crystal & space group & functional & lowest plasmon excitation energy [eV] \\
\hline
La$_{7}$Ir$_{5}$ & C2/m, monoclinic & ML-DFT (r2SCAN) & 11.3 \\
AgPdZn & Cmcm, orthorhombic & ML-DFT (r2SCAN) & 10.0 \\
SrMn$_{3}$Tl$_{2}$ & P6/mmm, hexagonal & ML-DFT (r2SCAN) & 10.9 \\
Ba$_{4}$Cl$_{3}$Si & P$\bar{6}$m2, hexagonal & ML-DFT (r2SCAN) & 6.8 \\
Ba$_{6}$Sr$_{2}$CoSnAu$_{4}$ & Cm, monoclinic & ML-DFT (r2SCAN) & 8.1 \\
SrLaZn2 & P4/mmm & ML-DFT (r2SCAN) & 10.8 \\
WZn$_{2}$Ga & P4/mmm, tetragonal & ML-DFT (r2SCAN) & 17.1 \\
Sc$_{2}$Ga$_{3}$Si$_{2}$ & C2/m, monoclinic & ML-DFT (r2SCAN) & 15.7 \\
La$_{6}$Ag$_{5}$Zn & P4/mmm, tetragonal & ML-DFT (r2SCAN) & 10.8 \\
BaBiPd$_{2}$P$_{2}$ & P$\bar{3}$m1, trigonal & ML-DFT (r2SCAN) & 12.9 \\
Ba$_{2}$NiZn & P2$_{1}$/m, monoclinic & ML-DFT (r2SCAN) & 7.2 \\
Sr$_{2}$Mg$_{2}$Cu$_{3}$ & C2/m, monoclinic & ML-DFT (r2SCAN) & 9.0 \\
Sc$_{5}$Ga$_{2}$Sn$_{2}$ & C2/m, monoclinic & ML-DFT (r2SCAN) & 14.2 \\
Y4Cu2SnGeB2Pt6 & P3m1 & ML-DFT (r2SCAN) & 14.2 \\
Ba2PdIn & Cm & ML-r2SCAN+rVV10 & 7.5 \\
MgRh4Sn2 & R-3m & ML-DFT (r2SCAN) & 17.0 \\
Hf12Mg3SnAu16 & R-3m & ML-DFT (r2SCAN) & 12.8 \\
Ti28Cr10P7Pt21N9 & P-6m2 & ML-DFT (r2SCAN) & 16.1 \\
LaY$_{2}$Co$_{2}$P$_{4}$ & P$\bar{3}$m1, trigonal & ML-DFT (r2SCAN) & 16.7 \\
ErPtCa & P-62m & ML-DFT (r2SCAN) & 11.1 \\
SiNi$_{6}$In$_{8}$ & R$\bar{3}$, rhombohedral & ML-DFT (r2SCAN) & 13.1 \\
YPd$_{3}$Pt$_{2}$ & R$\bar{3}$m, rhombohedral & ML-DFT (r2SCAN) & 10.6 \\
Sc$_{12}$Ni$_{2}$Ru$_{5}$Rh$_{2}$ & Immm, orthorhombic & ML-DFT (r2SCAN) & 11.4 \\
Cr2GaBiAu2 & R-3 & ML-DFT (r2SCAN) & 13.2 \\